Approximate values from a learned model for known or invented materials.

We ran ML-HSE06+SOC on the junction between AlxGa1−xN (x = 0.0625) and InxGa1−xN (x = 0.375) (substrate: GaN(0001)) (remark: this method failed a lab check) and found that its conduction band offset ΔEc (positive if lower in Al0.0625Ga0.9375N) is -1.03 eV. We ran ML-HSE06 hybrid DFT on the (10-1) surface plane of FrTiPo2 (space group C2/c) (from the bulk band edges) and found that its ionization potential is 4.20 eV. We ran ML-r2SCAN+U on MgCr3O(VO4)3 (space group P21/m) and found that its hole effective mass mh* is 9.4 m_e. We ran ML-r2SCAN+rVV10 on the (0001) surface plane of Hg3Mo8Se16 (space group R-3m) and found that its E_surf is 0.18 J/m². We ran ML-HSE06+SOC on the junction between HgxMg1−xS (x = 0.375) and AlAs1−xSbx (x = 0.3125) (substrate: InP(001)) (remark: this method failed a lab check) and found that its valence band offset ΔEv (positive if lower in AlAs0.6875Sb0.3125) is -1.43 eV. We ran ML-r2SCAN+rVV10 with HSE06 band edges on Bi (0001) on a rock salt-type NaCl (001) substrate and found that its electron injection barrier is 3.16 eV. When the (100) surface plane of Co17Al15 (space group Fm-3m) is calculated with ML-r2SCAN meta-GGA, the workfunction is 4.37 eV. We ran ML-r2SCAN+U on Li7Mn20O40 (space group P1) (remark: without LO-TO splitting) and found that its highest phonon wavenumber at q = 0 (without LO–TO splitting) is 735 cm^-1. When Cu2ZnSc (space group Pmmn) is calculated with ML-r2SCAN meta-GGA, the bulk elastic modulus is 111 GPa. When the (11-26) surface plane of Nb9C2N4 (space group P-3c1) is calculated with ML-DFT (PBEsol), the workfunction is 3.48 eV. When Ca3HoRhO6 (space group R-3c) is calculated with ML-r2SCAN meta-GGA, the optical dielectric constant is 4.51. We ran ML-r2SCAN+rVV10 on the (100) surface plane of GeC6As2H18Br4 (space group P4_2) and found that its ionization potential is 5.78 eV. We ran ML-r2SCAN meta-GGA on the (11-21) surface plane of K3Se2S (space group P-62m) and found that its E_surf is 0.31 J/m². When a neutral O vacancy in CdPtO2(OH)2 (space group C2/m) (O-rich) is calculated with ML-r2SCAN meta-GGA, the formation energy E_f is 2.28 eV. When La6Cu3Ni4P9Pd8 (space group R3m) is calculated with ML-r2SCAN, quasi-harmonic to first order, the direction-averaged linear expansion coefficient αL(300 K) computed with the r2SCAN functional is 13.5 ppm/K. When LiVO4 (space group Pmn21) is calculated with ML-r2SCAN+U (remark: without LO-TO splitting), the highest phonon wavenumber at q = 0 (without LO–TO splitting) is 1122 cm^-1. We ran ML-r2SCAN, quasi-harmonic to first order on Nb2S (space group Pnnm) and found that its direction-averaged linear expansion coefficient αL(300 K) computed with the r2SCAN functional is 8.0 ppm/K. We ran an ML model of the study of adsorption in HSE06 (starting from r2SCAN+rVV10's structures) on the (001) surface plane of TiMn3Ga4CuPd3 (space group Pmmn) and found that its energy of adsorption of CO from the Heyd–Scuseria–Ernzerhof (HSE06) functional is -0.99 eV. We ran ML-r2SCAN meta-GGA on melt-quenched amorphous AlHfZrON (20.8 at.% Al, 13.8 at.% Hf, 7.1 at.% Zr, 29.2 at.% O and 29.2 at.% N) (remark: a learned potential made the glass) and found that its zero-frequency dielectric constant is 17.8. We ran ML-r2SCAN+rVV10 on Ba2Ra6Te3Se7S (space group P4/mmm) and found that its electron effective mass m* is 0.41 m_e. When Rb2Hg3Sn2S8 (space group P2/m) is calculated with ML-r2SCAN meta-GGA, the electronic dielectric permittivity εel (r2SCAN meta-GGA) is 5.07. We ran ML-r2SCAN meta-GGA on the (10-11) surface plane of Ca3SeF4 (space group R-3m) and found that its ionization potential is 4.67 eV. We ran ML-r2SCAN+rVV10 on single-layer PtSe2 in contact with PdTe2 and found that its unrelaxed work of adhesion is 0.31 J/m². When melt-quenched amorphous Se-Ga (36 at.% Ga, balance Se) is calculated with ML-r2SCAN+D3 (remark: a learned potential made the glass), the form. energy is -0.54 eV atom⁻¹.